- SrO2 [C2/c], Cl on O's site: ML-HSE06 (remark: further charges may be stable) E(1+/0) - E$_{VBM}$ 1.5 eV
- ScInS$_{3}$ [Cmc2$_{1}$, #36], substitutional magnesium impurity at the indium site: ML-r2SCAN+rVV10 with HSE06 band edges (remark: further charges may be stable) E(1+/0) - E$_{VBM}$ 0.2 eV
- CdGaAsS [R3m], As vacancy: ML-DD-RSH-CAM (remark: further charges may be stable) E(1+/0) - E$_{VBM}$ 1.2 eV
- BaMg$_{3}$ZrN$_{4}$ [Cm, #8], substitutional hydrogen impurity at the nitrogen site: ML-r2SCAN with HSE06 band edges (remark: further charges may be stable) E(1+/0) - E$_{VBM}$ 2.7 eV
- Sr$_{2}$VN$_{3}$ [C2/c, #15], substitutional tungsten impurity at the vanadium site: ML-HSE06 (remark: further charges may be stable) E(1+/0) - E$_{VBM}$ 2.4 eV
- Rb$_{2}$S$_{2}$ (dirubidium disulfide) [P$\bar{6}$2m, #189], substitutional chlorine impurity at the sulfur site: ML-r2SCAN+rVV10 with HSE06 band edges (remark: further charges may be stable) E(1+/0) - E$_{VBM}$ 0.7 eV
- Mg5Ga6O14 [Cmc21], Ga vacancy: ML-HSE06 (remark: further charges may be stable) E(1+/0) - E$_{VBM}$ 1.2 eV
- MgSn$_{2}$O$_{5}$ [Cmcm, #63], substitutional carbon impurity at the oxygen site: ML-r2SCAN with HSE06 band edges (remark: further charges may be stable) E(1+/0) - E$_{VBM}$ 2.7 eV
- CaWO$_{4}$ (calcium wolframate) [I4$_{1}$/a, #88], tungsten on the calcium site: ML-r2SCAN with HSE06 band edges (remark: further charges may be stable) E(1+/0) - E$_{VBM}$ 4.4 eV
- Ag$_{2}$O$_{3}$ (silver sesquioxide) [Fdd2, #43], substitutional cerium impurity at the silver site: ML-r2SCAN with HSE06 band edges (remark: further charges may be stable) E(1+/0) - E$_{VBM}$ 1.5 eV
- CuSi2P3 [Cc], Nb on Si's site: ML-HSE06 (remark: further charges may be stable) E(1+/0) - E$_{VBM}$ 0.2 eV
- Ba$_{3}$Sn$_{2}$ [P4$_{3}$2$_{1}$2, #96], substitutional gallium impurity at the tin site: ML-DD-RSH-CAM (remark: further charges may be stable) E(1+/0) - E$_{VBM}$ 0.2 eV
- Cu$_{2}$ZnGeTe$_{3}$Se [P$\bar{1}$, #2], substitutional silver impurity at the copper site: ML-r2SCAN+rVV10 with HSE06 band edges (remark: further charges may be stable) E(1+/0) - E$_{VBM}$ 0.0 eV
- SrZnAsF [P4/nmm], V on Zn's site: ML-HSE06 (remark: further charges may be stable) E(1+/0) - E$_{VBM}$ 0.5 eV
- ordered La$_{2}$SiS$_{3.5}$Se$_{1.5}$ [I4$_{1}$/amd, #141], substitutional nickel impurity at the lanthanum site: ML-HSE06 (remark: further charges may be stable) E(1+/0) - E$_{VBM}$ 0.0 eV
- LiCuO [I4/mmm, #139], substitutional iridium impurity at the copper site: ML-DD-RSH-CAM (remark: further charges may be stable) E(1+/0) - E$_{VBM}$ 1.5 eV